Machine-learning estimates, not calculations

Task: estimate the ML-estimated r²SCAN+rVV10 result for Sc (0001) deposited on Ta2B (101) (CuAl2 type) (remark: this method has passed no lab check, and failed one on pairs that react).
Answer: ideal work of separation 3.9 J m⁻²

Q: What does ML-estimated r²SCAN+rVV10 give for I4/mcm Mo2B(001) on Fm-3m LiF(100) (remark: this method failed a lab check: work of separation)?
A: The ideal work of separation is 0.71 J m⁻².

Q: What does ML-estimated r²SCAN+rVV10 give for cubic TaIr3 (111)/hexagonal SrAg5 (0001)?
A: The ideal work of separation is 3.15 J m⁻².

Task: estimate the ML-estimated r²SCAN+rVV10 result for Au (111) deposited on BaWO4 (101) (scheelite type) (remark: this method failed a lab check: a work of adhesion's change between two substrates).
Answer: ideal work of separation 0.45 J m⁻²

Q: What does ML-estimated r²SCAN+rVV10 give for P63/mmc Nb2GaC(0001) on P-3m1 Nd2O2S(0001) (remark: this method failed a lab check: work of separation)?
A: The ideal work of separation is 2.05 J m⁻².

Task: estimate the ML-estimated r²SCAN+rVV10 result for tetragonal Ti5Te4 (110)/hexagonal WSe2 (0001) (remark: this method failed a lab check: work of separation).
Answer: ideal work of separation 0.3 J m⁻²

Q: What does ML-estimated r²SCAN+rVV10 give for Sr (001) deposited on VN (110) (rock salt type) (remark: this method has passed no lab check, and failed one on pairs that react)?
A: The ideal work of separation is 2.21 J m⁻².

Q: What does ML-estimated r²SCAN+rVV10 give for P-1 HfZrO4(101) [baddeleyite (-101)] on R-3m CdCN2(01-12)?
A: The ideal work of separation is 1.47 J m⁻².

Q: What does ML-estimated r²SCAN+rVV10 give for cubic PbTiO3 (100)/defect chalcopyrite ZnIn2Se4 (100)?
A: The ideal work of separation is 0.32 J m⁻².

Q: What does ML-estimated r²SCAN+rVV10 give for R-3m PtTe(0001) on P6/mmm YCu5(10-10)?
A: The ideal work of separation is 1.76 J m⁻².

Task: estimate the ML-estimated r²SCAN+rVV10 result for Pm-3n Nb3Ge(111) on P3121 IrGe4(0001).
Answer: ideal work of separation 3.75 J m⁻²

Q: What does ML-estimated r²SCAN+rVV10 give for orthorhombic BaPd (010)/tetragonal CuAu (101)?
A: The ideal work of separation is 1.69 J m⁻².

Q: What does ML-estimated r²SCAN+rVV10 give for body-centered cubic W (110)/tetragonal Ag2BaGeS4 (110) (remark: this method failed a lab check: work of separation)?
A: The ideal work of separation is 1.92 J m⁻².

Task: estimate the ML-estimated r²SCAN+rVV10 result for cubic BaSnO3 (110)/1:2 ordered perovskite Ba3MgNb2O9 (11-20).
Answer: ideal work of separation 2.42 J m⁻²

Q: What does ML-estimated r²SCAN+rVV10 give for orthorhombic Cr3C2 (001)/orthorhombic Ru5Si3 (010)?
A: The ideal work of separation is 5.17 J m⁻².

Q: What does ML-estimated r²SCAN+rVV10 give for cubic ThN (100)/cubic BaSnO3 (100) (remark: this method failed a lab check: work of separation)?
A: The ideal work of separation is 2.96 J m⁻².

Q: What does ML-estimated r²SCAN+rVV10 give for cubic Ge (111)/tetragonal PrOI (001)?
A: The ideal work of separation is 0.26 J m⁻².

Q: What does ML-estimated r²SCAN+rVV10 give for tetragonal LaOF (101)/rhombohedral Ba2NF (0001)?
A: The ideal work of separation is 0.88 J m⁻².

Q: What does ML-estimated r²SCAN+rVV10 give for Na (110) deposited on Al-terminated LiAlO2 (101) (γ-LiAlO2 type) (remark: this method failed a lab check: a work of adhesion's change between two substrates)?
A: The ideal work of separation is 1.12 J m⁻².

Task: estimate the ML-estimated r²SCAN+rVV10 result for orthorhombic CoB (210)/tetragonal Bi2OS2 (001) (remark: this method failed a lab check: work of separation).
Answer: ideal work of separation 1.21 J m⁻²

Q: What does ML-estimated r²SCAN+rVV10 give for Fm-3m Co(100) on I4/mcm Mo5Si3(110)?
A: The ideal work of separation is 4.71 J m⁻².

Task: estimate the ML-estimated r²SCAN+rVV10 result for Fm-3m Pb(111) on P2/c GdTaO4(010) (remark: this method failed a lab check: work of separation).
Answer: ideal work of separation 0.43 J m⁻²

Q: What does ML-estimated r²SCAN+rVV10 give for tetragonal TaAs (101)/hexagonal Hf5Ge3 (10-11)?
A: The ideal work of separation is 3.02 J m⁻².

Task: estimate the ML-estimated r²SCAN+rVV10 result for L12 TmIn3 (100)/hexagonal Nb5N6 (10-10).
Answer: ideal work of separation 2.98 J m⁻²